## Pt6InMn (space group Immm)
ML-r2SCAN results
resistivity times mean free path along worst axis: 13.7 ×10⁻¹⁶ Ω m²

## TiTaB2 (space group Amm2)
ML-r2SCAN results
transverse sound speed: 4.76 km/s

## Rh2Pt3Ir4Al9 (space group No. 156)
ML-r2SCAN results
resistivity times mean free path along best axis: 16.0 ×10⁻¹⁶ Ω m²

## Zr2As2Te (space group Immm)
ML-r2SCAN+rVV10 results
reflectance (633 nm): 43.6 %

## SnBeZrBa2O7 (space group No. 2), 300 K
ML-r2SCAN results
median free path (heat carriers): 40 nm

## tetragonal CuAu(001)/cubic SiC2N4(100) interface, lattice match 3
ML-r2SCAN+rVV10 results
interface dipole: -2.06 eV

## Mg2Sc2Ge3 (space group No. 63)
ML-r2SCAN results
interband ε2 (1.5 eV): 20.2

## CoHf6P2 (space group No. 189)
ML-r2SCAN results
reflectance (450 nm): 48.8 %

## Ge2B (space group No. 139)
ML-r2SCAN results
resistivity times mean free path along best axis: 9.9 ×10⁻¹⁶ Ω m²

## Mn6SiPd2 (space group No. 189)
ML-r2SCAN results
magnetisation: 0.093 T

## Ga2Fe2Si (space group No. 127)
ML-r2SCAN results
interband ε2 (1.5 eV): 20.4

## Mn2SrSb2 (space group No. 164), 300 K
ML-r2SCAN+rVV10 results
lattice thermal diffusivity: 4.6 mm²/s

## lanthanum orthotellurate (La2TeO6) (space group No. 14)
ML-r2SCAN+U results
minimum lattice thermal conductivity: 0.84 W/(m K)

## In3Ac3Li6K2Sb2Se16 (space group No. 40)
ML-r2SCAN shifted to the HSE06 gap results
efficiency of an ideal solar cell 0.5 μm thick by direct absorption: 8.1 %

## WPb3Rb5I3O10 (space group No. 1)
ML-r2SCAN shifted to the HSE06 gap results
direct absorption at 589 nm: 0.0 per μm

## CrMo3Ge2C2 (space group No. 156)
ML-r2SCAN results
Debye temperature: 474 K